Values estimated by a neural network for real and hypothetical materials.

We ran ML-DFT-r2SCAN on the Rh_Sb + Sb_Rh antisite pair in Rh3LaSb2 (Imma, orthorhombic) (charge: 0) and found that its formation energy of a close antisite pair is 2.88 eV. When cubic iridium (100) on cubic lead sulfide (110) is calculated with ML-r2SCAN+rVV10 with HSE06 band edges (remark: this method failed a lab check), the n-type Schottky barrier is -0.13 eV. When single-layer platinum disulfide contacted by vanadium ditelluride is calculated with ML-r2SCAN+rVV10 with HSE06 band edges (remark: this method failed a lab check), the n-type Schottky barrier is 0.74 eV. We ran ML-DFT-r2SCAN on Ti3Pd5 on CdSe(10-10) and found that its interfacial energy is 0.26 J/m². When amorphous Al-Mg-La-O-N (cation ratio Al:Mg:La = 46:29:25, N/(N+O) = 0.5) is calculated with ML-DFT-r2SCAN (remark: a learned potential made the glass), the static dielectric constant ε0 is 15.7. We ran ML-RPBE on the (211) surface of Y3LaN4 (Pm-3m) and found that its DFT-RPBE adsorption energy E_ads of N is 0.47 eV. We ran ML-r2SCAN, without spin-orbit coupling, over all directions on Nb2Bi2MnO9 (I4/mmm, tetragonal) and found that its electron effective mass m* is 0.56 m_0. When the (112) surface of CaAl2Se4 (Fddd) is calculated with ML-DFT-r2SCAN, the specific surface energy is 0.42 J/m².